Crystal; Symmetry; Functional; E_f [eV/atom]
Rh5In3; Imm2; ML-r2SCAN; -0.29